Surrogate-model predictions

compound, symmetry, system, theory, remark, result
rhombohedral lanthanum aluminate, -, O interstitial next to vanadium in an interstitial position, ML-estimated hybrid DFT (HSE06), shallow levels aren't counted, (2+/+) CTL above the VBM 2.68 eV
zinc selenide (ZnSe), -, nearest-neighbor Re_Zn–Ti_Zn pair, ML-predicted hybrid DFT (HSE06), shallow levels aren't counted, (+/0) CTL above the VBM 1.71 eV
monoclinic zirconia, -, nearest-neighbor Mn_Zr–F_i pair, ML-hybrid DFT (HSE06), shallow levels aren't counted, (−/2−) CTL above the VBM 2.18 eV
beta-gallium oxide, C2/m, nearest-neighbor Fe_i–Na_i pair, ML-estimated hybrid DFT (HSE06), shallow levels aren't counted, (2+/+) CTL above the VBM 3.33 eV
zinc-blende InP, F-43m, B on In's site next to interstitial N, ML-hybrid DFT (HSE06), shallow levels aren't counted, (+/0) CTL above the VBM 0.57 eV
gallium nitride (GaN), -, nearest-neighbor La_Ga–Y_Ga pair, ML-estimated hybrid DFT (HSE06), shallow levels aren't counted, (+/0) CTL above the VBM 0.23 eV
low quartz (silica), -, nearest-neighbor C_i–O_i pair, ML-predicted hybrid DFT (HSE06), shallow levels aren't counted, (2−/4−) CTL above the VBM 7.2 eV
IGZO (InGaZnO4), P2/m, "nearest-neighbor Al_In–Ba_In pair, ordered alloy structure", ML-hybrid DFT (HSE06), shallow levels aren't counted, acceptor ionization energy (0/−) 0.96 eV